Values estimated by a neural network (not calculations).

When amorphous La42Si38Ti20 oxide is calculated with ML-DFT-r2SCAN (remark: a learned potential made the glass), the energy of formation (E_form) is -3.34 eV atom⁻¹.
We ran ML-DFT-r2SCAN on amorphous Ta0.51Al0.42Si0.07Ox (remark: a learned potential made the glass) and found that its energy of formation (E_form) is -3.00 eV atom⁻¹.
We ran ML-r2SCAN+D3 on amorphous Ga–Ge–Te–Se (5 at.% Ga, 5 at.% Ge, 22 at.% Te and 68 at.% Se) (remark: a learned potential made the glass) and found that its energy of formation (E_form) is -0.02 eV atom⁻¹.
When amorphous Si-Ta-O-N (cation ratio Si:Ta = 50:50, N/(N+O) = 0.35) is calculated with ML-DFT-r2SCAN (remark: a learned potential made the glass), the energy of formation (E_form) is -2.17 eV atom⁻¹.
When amorphous Ge–Si–Te–Se (30 at.% Ge, 19 at.% Si, 18 at.% Te and 33 at.% Se) is calculated with ML-r2SCAN+D3 (remark: a learned potential made the glass), the energy of formation (E_form) is -0.08 eV atom⁻¹.
When amorphous Mg55Sb32Al13 oxide is calculated with ML-DFT-r2SCAN (remark: a learned potential made the glass), the energy of formation (E_form) is -2.52 eV atom⁻¹.
When amorphous La49Si28Ti15Y8 oxide is calculated with ML-DFT-r2SCAN (remark: a learned potential made the glass), the energy of formation (E_form) is -3.46 eV atom⁻¹.
We ran ML-r2SCAN+D3 on amorphous Ge–Si–As (19 at.% Ge, 61 at.% Si and 20 at.% As) (remark: a learned potential made the glass) and found that its energy of formation (E_form) is -0.34 eV atom⁻¹.
We ran ML-DFT-r2SCAN on amorphous Si46Se32Ti22 oxynitride with 20% N (remark: a learned potential made the glass) and found that its energy of formation (E_form) is -2.22 eV atom⁻¹.
We ran ML-r2SCAN+D3 on amorphous Sb–Se–S (21 at.% Sb, 60 at.% Se and 19 at.% S) (remark: a learned potential made the glass) and found that its energy of formation (E_form) is -0.02 eV atom⁻¹.
We ran ML-r2SCAN+D3 on amorphous S18Si12Te63Se7 (remark: a learned potential made the glass) and found that its energy of formation (E_form) is -0.07 eV atom⁻¹.
When amorphous Ge6Sb6Te78Se10 is calculated with ML-r2SCAN+D3 (remark: a learned potential made the glass), the energy of formation (E_form) is 0.07 eV atom⁻¹.
When amorphous La52Si24Y24 oxide is calculated with ML-DFT-r2SCAN (remark: a learned potential made the glass), the energy of formation (E_form) is -3.47 eV atom⁻¹.
When amorphous Ta43Y30Sc22Si5 oxide is calculated with ML-DFT-r2SCAN (remark: a learned potential made the glass), the energy of formation (E_form) is -3.28 eV atom⁻¹.
When amorphous Ge–Sb–Te–S (15 at.% Ge, 13 at.% Sb, 11 at.% Te and 61 at.% S) is calculated with ML-r2SCAN+D3 (remark: a learned potential made the glass), the energy of formation (E_form) is -0.16 eV atom⁻¹.
We ran ML-r2SCAN+D3 on amorphous Sb31Ta11S58 (remark: a learned potential made the glass) and found that its energy of formation (E_form) is -0.35 eV atom⁻¹.